Values estimated by a neural network (not calculations).

When orthorhombic KSbSe₂ (Pnnm) is calculated with ML-r2SCAN, the hole effective mass m_p* is 1.08 m_e.

When the rhombohedral Cs₃Sc₃ZrS₈ (0001) surface (R3̄m) is calculated with ML-r2SCAN, the specific surface energy is 0.34 J m-2.

When Mo (110) on a LaScO₃ (001) substrate is calculated with ML-r2SCAN+rVV10 with HSE06 band edges, the Schottky barrier to the conduction band is 1.69 eV.

We ran ML-r2SCAN on the monoclinic Ca₄W₃TeO₁₆ (100) surface (P2) and found that its specific surface energy is 0.80 J m-2.

We ran an ML model of the study of adsorption in HSE06 (starting from r2SCAN+rVV10's structures) on the monoclinic Pb₂InGaTe₅ (112̄) surface (P2₁/c) and found that its energy of sulfur adsorption with the Heyd–Scuseria–Ernzerhof (HSE06) functional is 0.38 eV.

When amorphous Si₀.₄₉Al₀.₃₈Sr₀.₁₃O₁.₄₆N₀.₁₄ is calculated with an ML model of a learned potential, the specific mass is 2.84 g/cc.

When the triclinic In₂RuO₅ (001) surface (P1̄) is calculated with an ML model of the study of adsorption in HSE06+D4 (starting from r2SCAN's structures), the OH adsorption energy (HSE06+D4) is 0.98 eV.

When the Pd₃S (110)/PtO₂ (010) contact is calculated with ML-r2SCAN+rVV10 with HSE06 band edges (remark: this method failed a lab check), the Schottky barrier to the conduction band is 0.94 eV.